Formula	Symmetry	Case	Theory	Work function [eV]
Zr5CsN6	P63/mmc, hexagonal	(10-12) slab	ML-r2SCAN+rVV10	2.62
AlPd3Sr3	Cmcm, orthorhombic	(001) slab	ML-r²SCAN	2.85
LaTaB4	Pbam	(211) surface	ML-r²SCAN	3.38
Ac2SrTe	Fm-3m	(110) surface	ML-r²SCAN	2.63
CrScHg	P4/nmm	(112) surface	ML-r²SCAN	3.67
ZnMn2Y2	Immm, orthorhombic	(011) slab	ML-r²SCAN	3.09
Co2AlTi4YC2	P21/c, monoclinic	(010) slab	ML-r²SCAN	3.43
HSiHf2N2	P63/mmc, hexagonal	(20-21) slab	ML-DFT-LDA	3.84
Rb3Sc8As12	P2/m	(115) surface	ML-r2SCAN+rVV10	3.93
CrIr2O6	Pnnm	(010) surface	ML-r2SCAN+rVV10	6.30
Cr5Ge	Cmmm, orthorhombic	(131) slab	ML-r²SCAN	4.62
Rh2NbZr6	C2/m, monoclinic	(131) slab	ML-r²SCAN	3.99